PbTiO3/Ba0.5Pb0.5Sn0.25Ti0.75O3 heterojunction, strained to PrScO3 (001) by an ML model of a dielectric-dependent hybrid with spin–orbit coupling (remark: this method failed a lab check) -> conduction band offset (Ba0.5Pb0.5Sn0.25Ti0.75O3 relative to PbTiO3) 0.0 eV
amorphous Fe69Zr19Si12 by ML-DFT (r2SCAN) (remark: a learned potential made the glass; the modulus is about 15% above a fully relaxed glass's) -> Young's modulus 129 GPa
Sr0.5Ca0.5ZrO3/YInO3 heterojunction, strained to PrScO3 (001) by an ML model of a dielectric-dependent hybrid with spin–orbit coupling (remark: this method failed a lab check) -> conduction band offset (YInO3 relative to Sr0.5Ca0.5ZrO3) -0.5 eV
CuBe2BS4 (No. 31) by ML-DFT (r2SCAN) -> predicted band gap E_g 2.8 eV